Crystal & Space group & Method & Efficiency of an ideal solar cell 0.5 μm thick by direct absorption [%] \\
\hline
Ag$_{2}$MnGeS$_{4}$ & I-42m, No. 121 & ML-r2SCAN shifted to the HSE06 gap & 20.9 \\
Al$_{2}$OTeS & C2/m, No. 12 & ML-r2SCAN+rVV10 shifted to the HSE06 gap & 2.8 \\
Mg$_{31}$MnO$_{32}$ & Pm-3m, No. 221 & ML-r2SCAN shifted to the HSE06 gap & 0.1 \\
K$_{2}$(SH)(SeH) & Pm, No. 6 & ML-r2SCAN shifted to the HSE06 gap & 0.0 \\
RaGa2Si2O8 & C2/c & ML-r2SCAN shifted to the HSE06 gap & 0.0 \\
SrGaCl$_{5}$ & Pnma, No. 62 & ML-r2SCAN shifted to the HSE06 gap & 0.0 \\
CsYCdBr$_{6}$ & P312, No. 149 & ML-r2SCAN+rVV10 shifted to the HSE06 gap & 0.0 \\
K$_{2}$MgSe$_{2}$ & Ibam, No. 72 & ML-r2SCAN+rVV10 shifted to the HSE06 gap & 0.7 \\
CuInAl$_{4}$S$_{8}$ & F-43m, No. 216 & ML-r2SCAN+rVV10 shifted to the HSE06 gap & 14.3 \\
C$_{16}$H$_{12}$S$_{3}$O$_{4}$Re & P1, No. 1 & ML-r2SCAN+rVV10 shifted to the HSE06 gap & 8.5 \\
Cs$_{3}$EuV$_{2}$O$_{8}$ & P2$_{1}$/m, No. 11 & ML-r2SCAN shifted to the HSE06 gap & 1.3 \\
Tl$_{2}$CuPdF$_{6}$ & I4/mmm, No. 139 & ML-r2SCAN shifted to the HSE06 gap & 3.4 \\
Cs$_{4}$KAg$_{3}$O$_{12}$ & Immm, No. 71 & ML-r2SCAN shifted to the HSE06 gap & 12.1 \\
Ca$_{7}$Ba$_{6}$F$_{31}$ & R3, No. 146 & ML-r2SCAN shifted to the HSE06 gap & 12.0 \\
KSbIn$_{2}$Cl$_{6}$ & R3, No. 146 & ML-r2SCAN+rVV10 shifted to the HSE06 gap & 1.1 \\
Ca$_{3}$(SeO$_{3}$)$_{2}$I$_{2}$ & C2/c, No. 15 & ML-r2SCAN shifted to the HSE06 gap+SOC & 0.0 \\